{"compound": "CrNiHgF₆", "space_group": "#163", "method": "ML-r²SCAN+U and HSE06", "static k value": 6.6}
{"compound": "MgBa₂AsP", "space_group": "#12", "system": "substitutional oxygen on the phosphorus site", "method": "ML-r²SCAN with HSE06 band edges", "remark": "further charges may be stable", "donor level (0/+1) above E_v [eV]": 1.36}
{"compound": "GeS₂O₆", "space_group": "#14", "system": "substitutional nitrogen on the oxygen site", "method": "ML-r²SCAN with HSE06 band edges", "remark": "further charges may be stable", "acceptor level (−1/0) above E_v [eV]": 2.83}
{"compound": "AlSn/hafnium oxide", "method": "ML-r2SCAN", "remark": "a learned potential made the glass; this method failed a lab check", "effective work function of the metal on the dielectric [eV]": 3.61}
{"compound": "SrZrO3/Y0.5Bi0.5ScO3 on SrSnO3(001)", "method": "an ML model of a dielectric-dependent hybrid+SOC", "remark": "this method failed a lab check", "conduction band offset (Y₀.₅Bi₀.₅ScO₃ relative to SrZrO₃) [eV]": -0.41}
{"compound": "PbSn2O6", "space_group": "C2/m", "system": "(110) surface", "method": "ML-r²SCAN+rVV10", "γ_surf [J/m²]": 1.31}
{"compound": "Ta3Au on AlGaN2(000-1)", "method": "ML-r²SCAN with HSE06 band edges", "remark": "this method failed a lab check", "electron Schottky barrier [eV]": 1.79}
{"compound": "W₂SmTlO₈", "space_group": "#12", "method": "ML-HSE06", "high-frequency relative permittivity": 4.20}
{"compound": "TiMnBa₄O₈", "space_group": "#65", "system": "(010)-oriented surface, from the bulk band edges", "method": "ML-HSE06", "valence band maximum below the vacuum level [eV]": 3.72}
{"compound": "BaNb₂O₆ (barium metaniobate)", "space_group": "#60", "system": "migration of the barium vacancy, ion charge: 2, path: the easiest", "method": "ML-HSE06 on a learned potential's paths", "activation barrier for hopping [eV]": 1.52}
{"compound": "hafnium ditelluride/1L-ZrS₃", "method": "ML-r²SCAN+rVV10 with HSE06 band edges", "remark": "this method failed a lab check", "electron Schottky barrier [eV]": 0.27}
{"compound": "silicon(111)/rhodium germanide interface", "method": "ML-r²SCAN with HSE06 band edges", "remark": "this method failed a lab check", "electron Schottky barrier [eV]": 0.60}